README: all listed values are machine-learned estimates of what the stated method would give and should not be cited as calculations or measurements. Some random noise has been added.

With the surrogate HSE functional, the binding energy (positive if they attract) (between neutral defects) for the vacancy–W complex (V(Ga)–W(Ga)) in zinc-blende GaP (F-43m) works out to 1.0 eV.
The binding energy (positive if they attract) (between neutral defects) that surrogate HSE assigns to interstitial Cr next to interstitial Cr in theta-Al2O3 (C2/m) is 3.0 eV.
The surrogate HSE value of the binding energy (positive if they attract) (between neutral defects) for Mn on Al's site next to Sn on Al's site in theta-Al2O3 (C2/m) is 1.24 eV.
With exchange and correlation described by surrogate HSE, the binding energy E_b for neutral defects (positive means attraction) for a ruthenium–tantalum defect pair (Ruᵢ–Ta(Si)) in 3C-SiC is 1.1 eV.
In the surrogate HSE description of the yttrium-scandium pair (Y_La–Sc_i) in rhombohedral LAO, the binding energy (positive if they attract) (between neutral defects) is 2.4 eV.
Surrogate HSE predicts the binding energy (neutral defects, isolated defects minus complex) for a vacancy of N next to Mn on N's site in Si2N2O (Cmc21) to be 2.2 eV.
Applied to the S_{N}–Ruᵢ center in AlN (aluminum nitride), surrogate HSE gives the association energy for neutral pair from neutral constituents (energy cost of separating the pair) as 0.75 eV.
Result for a Cl–B defect pair (Cl_O–Bᵢ) in α-quartz GeO₂, surrogate HSE level, binding energy Eb (positive if bound) for neutral defects: about 0.07 eV.
For a pair made of the Ti vacancy and the Na interstitial in tetragonal SrTiO3 (I4/mcm), the binding energy E_b (> 0 is attractive) for neutral pair from neutral constituents at the surrogate HSE level of theory is 6.46 eV.
Applied to a vacant oxygen site neighboring a substitutional cadmium impurity at the gallium site in InGaZnO4 (IGZO) (P2/m, #10, ordered alloy), surrogate HSE gives the binding energy (positive if they attract) (between neutral defects) as 2.6 eV.
The surrogate HSE value of the pairing energy (neutral defects, positive means attraction) for Ag$_{\mathrm{i}}$-W$_{\mathrm{i}}$ in rhombohedral perovskite lanthanum aluminate is 0.0 eV.
For a system consisting of interstitial Fe next to interstitial Pd in rutile GeO2 (P42/mnm), the surrogate HSE E_bind (energy cost of separating the pair) for neutral defects is about 0.7 eV.
At the surrogate HSE level, the pair binding energy for neutral defects (> 0 is attractive) for the complex formed by cobalt incorporated on the titanium sublattice and hafnium in an interstitial position in tetragonal SrTiO3 (I4/mcm, #140) is about 6.53 eV.
With surrogate HSE, the pair binding energy (positive if bound) for neutral defects for a N–Cl defect pair (N_O–Cl_O) in cassiterite (stannic oxide) is about 2.26 eV.
What does surrogate HSE give for the association energy (neutral defects, positive if bound) of a cobalt–vacancy defect pair (Co_i–V_Se) in 2H-WSe2? 1.5 eV.
If you need the association energy (positive = bound) for neutral pair from neutral constituents for a substitutional germanium impurity at the aluminum site next to a substitutional sulfur impurity at the arsenic site in AlAs, surrogate HSE gives about 0.3 eV.
According to surrogate HSE, the E_b (neutral defects, positive means attraction) for the Mg_{Ti}–Bi_{O} pair in rutile TiO2 (P42/mnm) equals about 4.4 eV.
